Approximate values from a learned model for real and hypothetical materials (not calculations):

When a neutral O vacancy in BiScO3 [C2/c] (O-rich) is calculated with ML-DFT-r2SCAN, the ΔEf is 4.28 eV.

We ran ML-DFT-r2SCAN on Sb2TeSe2 (31-1) [C2/m, No. 12] and found that its VBM depth below vacuum is 5.17 eV.